ML-r²SCAN with hybrid band edges gives a single-layer MoTe2 channel with an a-Zn0.8Si0.2O1.2 dielectric (remark: a learned potential made the glass; this method failed a lab check) a conduction band offset (CBO, Zn0.8Si0.2O1.2 relative to MoTe2) of 0.48 eV.